crystal, symmetry, system, theory, remark, result
a-Be0.9Ti0.1O1.1/GaN, -, -, ML-r²SCAN with hybrid band edges, a learned potential made the glass; this method failed a lab check, electron barrier 2.03 eV
S3 Si1 Tl2, "P-1, no. 2", vacancy on the Tl sublattice, ML-r²SCAN+rVV10 with HSE06 band edges, further charges may be stable, transition level above valence band (0/-1) 0.35 eV